Approximate values from a learned model for materials that may not exist:

the junction between In0.5Al0.1875Ga0.3125As and GaSb (substrate: GaP0.5625Sb0.4375(001)) was studied in ML-HSE06 + SOC (remark: this method failed a lab check), where its conduction band offset ΔE_c (positive if lower in In0.5Al0.1875Ga0.3125As) equals 0.52 eV. Within ML-r2SCAN meta-GGA, the (112) face of SrPbW2O8 (I-4) (from the bulk band edges) is found to have an IP of 7.14 eV. RbFeTePPdS4 (P-3m1) was studied in ML-r2SCAN meta-GGA, where its clamped-ion permittivity ε_∞ computed with the r2SCAN functional equals 7.26. Sc2In2SnIrO10 (P31m) was studied in ML-r2SCAN meta-GGA, where its estimated energy band gap equals 0.23 eV. Within ML-r²SCAN with HSE06 band edges, a Ti-on-Ca antisite in CuCa2TiS4 (I-42m) (under the most favorable growth conditions for the defect) (remark: further charges may be stable) is found to have a formation energy ΔE_f with the Fermi level at the center of the bandgap of 0.96 eV. The (01-18) surface of Lu3Hf2N4 (R-3m) was studied in ML-r2SCAN meta-GGA, where its surface formation energy equals 1.49 J/m². Within ML-r²SCAN+rVV10, BaW4N5 (P4/mmm) is found to have an estimated energy band gap of 0.00 eV. HfZr2C3 (P-3m1) was studied in ML-OFR2, where its ΔE_f equals -0.99 eV per atom. Pm-3m TbZn(100) on Fm-3m CaO(100) was studied in ML-r²SCAN+rVV10 (remark: this method failed a lab check), where its work of separation per unit area equals 1.01 J/m². The (11-20) surface of FrRb2Ag3P2 (R-3m) was studied in ML-r²SCAN+rVV10, where its IP equals 2.70 eV. the Fm-3m ThSe(100)/P4/nmm WO3(001) interface was studied in ML-r²SCAN+rVV10 with HSE06 band edges (remark: this method failed a lab check), where its Φ_Bn equals -0.95 eV. Within ML-r2SCAN meta-GGA, TbRaN3 (P21/c) is found to have a bulk modulus K of 78 GPa. Within ML-r²SCAN+rVV10 with HSE06 band edges, I41/amd Sn(100) on R-3m KTbS2(10-14) (remark: this method failed a lab check; 4f levels left out) is found to have a Φ_Bn of 1.07 eV. AgAlSiS4 (P-1) was studied in ML-HSE06 hybrid DFT, where its estimated energy band gap equals 3.65 eV. Within an ML model of a dielectric-dependent hybrid + SOC, Ba0.5Pb0.5SnO3/CaTiO3 on BiScO3(001) (remark: this method failed a lab check) is found to have a conduction band offset ΔE_c (positive if lower in Ba0.5Pb0.5SnO3) of 0.49 eV. The (102) face of Ge2SiS6 (I-42d) was studied in ML-r²SCAN+rVV10, where its IP equals 6.11 eV. Within ML-r2SCAN meta-GGA, glassy 56.2Al2O3-29.7SiO2-14.1MgO (mol%) (remark: a learned potential made the glass) is found to have a low-frequency dielectric constant of 7.7. Within ML-r2SCAN meta-GGA, Rb2ZnH4 (Pnma) is found to have a static dielectric constant ε_0 of 7.2. Pt2Ga3 on ZnTe(110) was studied in ML-r2SCAN meta-GGA, where its specific interfacial energy equals 0.85 J/m². BaAgSi3 (I4mm) was studied in ML-r2SCAN meta-GGA, where its bulk modulus K equals 71 GPa. Hf3TaFe4 (P4/mmm) was studied in ML-r2SCAN meta-GGA, where its ΔE_f equals -0.09 eV per atom. Within ML-r2SCAN meta-GGA, the (101) surface of Y3PtO4 (Immm) is found to have an electron work function of 3.25 eV. Within ML-r2SCAN meta-GGA, Hf3Mg21In14Cu2Ge24 (P-4) (remark: without LO-TO splitting) is found to have an ω_max(Γ) of 288 cm^-1. monolayer h-BN on Ir(110) was studied in ML-r²SCAN+rVV10, where its unrelaxed W_sep equals 1.02 J/m².